Predictions of a model fitted to DFT for materials that may not exist.

ML-r2SCAN run on tetragonal NiPd₃Sb₄ (space group I4/mmm) finished: reflectance at a wavelength of 633 nm = 69.7 %
ML-r²SCAN + spin-orbit coupling run on monoclinic C₅H₅CoMg₂S₂ (space group P2₁/c) finished: energy separation of the spin-split valence bands = 0.00 meV
ML-r²SCAN + spin-orbit coupling run on orthorhombic CsAg₃Au₄Br₁₆ (space group Amm2) finished: conduction-band spin splitting = 0.4 meV
ML-r²SCAN+rVV10 run on Mg(0001) on NaTaO3(120) (orthorhombic perovskite structure) (remark: this method failed a lab check) finished: contact angle θ = 75 °
ML-r2SCAN run on Y4MgPdAl2 (space group R-3m) finished: reflectance at a wavelength of 550 nm = 52.3 %
ML-r²SCAN+rVV10 run on trigonal germanium dioxide (101̄1)/cubic potassium magnesium fluoride (110) finished: interface dipole Δ = 1.00 eV
ML-PBEsol run on cubic Sc₆Ga₃BRuN₂ (space group Fm3̄m) finished: max. atomic moment = 0.120 μ_B
ML-r2SCAN run on triclinic La₄Hf₂Mg₆Ga₉Sn (space group P1) finished: energy of formation including the spin-orbit interaction = -0.47 eV/atom
ML-r²SCAN+rVV10 with HSE06 band edges run on hexagonal carbon(0001) on top of monoclinic HgCdO₂(100) (remark: this method failed a lab check) finished: Schottky barrier Φp = 1.61 eV
ML-r²SCAN+U run on cubic Ca₆CO₈ (space group Fm3̄m), at a temperature of 300 K finished: phonon thermal diffusivity = 3.24 mm²/s
ML-r2SCAN run on tetragonal Sn₅AuIn₄ (space group P4/mmm) finished: atomization energy per atom with SOC = 2.69 eV/atom
ML-r²SCAN, against HSE06's band edges run on LiGa2ZrTa3O13 (space group P21), interstitial Na finished: depth of the deepest CTL from the closest band edge = 0.63 eV
ML-r2SCAN run on orthorhombic Mg₅Rh₆Ga (space group Immm) finished: free-carrier plasma energy without interband screening = 6.22 eV
ML-r2SCAN run on tetragonal Ca₅Mg (space group P4/mmm) finished: interband contribution to ε2 at 3 eV = 2.37
ML-r²SCAN+rVV10 run on cubic scandium trialuminide (100)/antifluorite dirhodium phosphide (100) finished: contact potential difference = -0.39 eV
ML-r2SCAN run on tetragonal Pt₃C₄ (space group P4/mnc) finished: vibrational free energy at 100 K = 77.8 meV/atom
ML-r2SCAN run on tetragonal lanthanum disilicide (space group I4₁/amd) (remark: probably metallic, and in good metals electrons carry most of the heat) finished: minimum phonon thermal conductivity = 0.778 W/mK
ML-r2SCAN run on tetragonal Ca₂CoFe₄Al₃ (space group P4̄m2) finished: absorption cross section per unit volume of a small sphere in water from 700 to 1350 nm = 5.63 μm²/μm³
ML-r2SCAN run on tetragonal MgScAu₂ (space group P4/mmm) finished: lowest plasma frequency ωp = 6.23 eV
ML-r2SCAN run on tetragonal MgCdGe₂P₄ (space group I4̄) finished: vibrational free energy at 600 K = -111 meV/atom
ML-r2SCAN run on hexagonal CoMn₂ (space group P6₃/mmc) finished: volume per atom = 12.3 Å^3/atom
ML-r2SCAN run on trigonal Ti₄AuB₇ (space group P3̄m1) finished: interband contribution to ε2 at 0.75 eV = 49.6
ML-r2SCAN run on cubic FeAg₂Al (space group Fm3̄m) finished: absorption cross section per unit volume of a small sphere in water from 400 to 700 nm = 19.4 μm²/μm³
ML-r2SCAN run on tetragonal CoRh₈ (space group I4/mmm) finished: interband contribution to ε2 at 5 eV = 4.57